Neural-network predictions (not calculations).

| Compound | Functional | Remark | Result |
|---|---|---|---|
| amorphous lanthanum hafnium tellurium oxide (Hf/(La+Hf+Te) = 0.25, Te/(La+Hf+Te) = 0.08) | ML-r²SCAN+rVV10 | a learned potential made the glass | E-modulus 86 GPa |
| trigonal HfSe2(0001)/monoclinic Ga2O3(100) interface | ML-r²SCAN+rVV10 with HSE06 band edges | - | VBM of HfSe2 relative to Ga2O3 2.06 eV |